| Formula | Space group | Case | Theory | Remark | Result |
|---|---|---|---|---|---|
| ScAlCO | P63mc | Cl on the O site (Cl_O), under the most favorable growth conditions for the defect | ML-r²SCAN with HSE06 band edges | further charges may be stable | formation energy with Fermi level at valence band top (charge 0) 3.1 eV |
| Ca3Cu2Sn3 | C2/m | - | ML-r²SCAN | - | interband ε2 (5 eV) 5.8 |
| RbHCl2 | I4/mcm | - | ML-r²SCAN+rVV10 | - | hole mass (in the ab plane) 2.6 m_e |
| Ba2TiSi4PtO14 | P4bm | - | ML-r²SCAN | - | net magnetic moment 0.00 μB/atom |